Neural-network predictions for possibly hypothetical materials.

| crystal | method | remark | CBO (barrier for electrons) [eV] |
|---|---|---|---|
| amorphous Ta0.8Ho0.2O2.3/4H-SiC interface | ML-r²SCAN with hybrid band edges | a learned potential made the glass; this method failed a lab check; 4f levels left out | 0.34 |
| amorphous Yb0.6Y0.4O1.5/GaN interface | ML-r²SCAN with hybrid band edges | a learned potential made the glass; this method failed a lab check | 1.45 |
| amorphous In2O3/Ga2AsP interface | ML-r²SCAN with hybrid band edges | a learned potential made the glass; this method failed a lab check | -1.73 |
| amorphous Mg2Tm2O5 on monolayer WS2 | ML-r²SCAN with hybrid band edges | a learned potential made the glass; this method failed a lab check; 4f levels left out | 2.85 |
| amorphous Sc0.6Zr0.4O1.46N0.16/InGaAs2 interface | ML-r²SCAN with hybrid band edges | a learned potential made the glass; this method failed a lab check | 2.40 |
| amorphous Lu0.9Al0.1O1.5/4H-SiC interface | ML-r²SCAN with hybrid band edges | a learned potential made the glass; this method failed a lab check | 0.15 |
| amorphous Al0.7Mg0.3O1.35 on InP | ML-r²SCAN with hybrid band edges | a learned potential made the glass; this method failed a lab check | 2.67 |
| amorphous B0.6Nb0.4O1.9/1L MoS2 interface | ML-r²SCAN with hybrid band edges | a learned potential made the glass; this method failed a lab check | 0.91 |
| amorphous Sc0.8Al0.2O1.5/Si interface | ML-r²SCAN with hybrid band edges | a learned potential made the glass; this method failed a lab check | 1.66 |
| amorphous Ti2Y2O7/SiGe3 interface | ML-r²SCAN with hybrid band edges | a learned potential made the glass; this method failed a lab check | 1.52 |
| amorphous Ta0.8Ti0.2O2.4 on GaN | ML-r²SCAN with hybrid band edges | a learned potential made the glass; this method failed a lab check | 1.10 |
| amorphous Ge0.8Ta0.2O2.1/GaN interface | ML-r²SCAN with hybrid band edges | a learned potential made the glass; this method failed a lab check | 1.26 |
| amorphous La0.9Ba0.1O1.05N0.26/4H-SiC interface | ML-r²SCAN with hybrid band edges | a learned potential made the glass; this method failed a lab check | -0.37 |
| amorphous Nd0.5Si0.5O1.5N0.17/GaN interface | ML-r²SCAN with hybrid band edges | a learned potential made the glass; this method failed a lab check; 4f levels left out | 2.47 |
| amorphous Al0.9Si0.1O1.55 on monolayer WSe2 | ML-r²SCAN with hybrid band edges | a learned potential made the glass; this method failed a lab check | 1.37 |
| amorphous Ca0.5As0.5O1.5N0.17 on Ge | ML-r²SCAN with hybrid band edges | a learned potential made the glass; this method failed a lab check | 2.11 |
| amorphous Sm0.9Al0.1O1.09N0.27/1L WS2 interface | ML-r²SCAN with hybrid band edges | a learned potential made the glass; this method failed a lab check; 4f levels left out | 2.50 |
| amorphous BeGeO3 on GaN | ML-r²SCAN with hybrid band edges | a learned potential made the glass; this method failed a lab check | 1.71 |
| amorphous Tb0.8Mg0.2O1.4/GaN interface | ML-r²SCAN with hybrid band edges | a learned potential made the glass; this method failed a lab check; 4f levels left out | 1.26 |
| amorphous N0.7Ta0.3O1.8/GaN interface | ML-r²SCAN with hybrid band edges | a learned potential made the glass; this method failed a lab check | 1.49 |
| amorphous SiN1.04O0.44/InP interface | ML-r²SCAN with hybrid band edges | a learned potential made the glass; this method failed a lab check | 3.19 |
| amorphous Nd0.6Ru0.4O1.7/GaN interface | ML-r²SCAN with hybrid band edges | a learned potential made the glass; this method failed a lab check; 4f levels left out | 0.72 |
| amorphous Sn0.3Si0.7O2/GaN interface | ML-r²SCAN with hybrid band edges | a learned potential made the glass; this method failed a lab check | 1.14 |
| amorphous Nb0.8Hf0.2O2.4/4H-SiC interface | ML-r²SCAN with hybrid band edges | a learned potential made the glass; this method failed a lab check | -0.13 |
| amorphous Zr0.6Si0.4O1.71N0.19/4H-SiC interface | ML-r²SCAN with hybrid band edges | a learned potential made the glass; this method failed a lab check | 0.89 |
| amorphous Ta0.8La0.2O2.3/InAs interface | ML-r²SCAN with hybrid band edges | a learned potential made the glass; this method failed a lab check | 2.82 |
| amorphous Y0.8Sm0.2O1.5/4H-SiC interface | ML-r²SCAN with hybrid band edges | a learned potential made the glass; this method failed a lab check; 4f levels left out | -0.19 |
| amorphous Ho2S3/4H-SiC interface | ML-r²SCAN with hybrid band edges | a learned potential made the glass; this method failed a lab check; 4f levels left out | -0.18 |
| amorphous In0.8Y0.2O1.09N0.27/InAs interface | ML-r²SCAN with hybrid band edges | a learned potential made the glass; this method failed a lab check | 0.46 |
| amorphous Si0.6In0.4O1.8/GaN interface | ML-r²SCAN with hybrid band edges | a learned potential made the glass; this method failed a lab check | 0.71 |
| amorphous Hf0.8B0.2O1.9/Ge interface | ML-r²SCAN with hybrid band edges | a learned potential made the glass; this method failed a lab check | 2.89 |
| amorphous Y0.6Si0.4O1.7/GaAs interface | ML-r²SCAN with hybrid band edges | a learned potential made the glass; this method failed a lab check | 2.55 |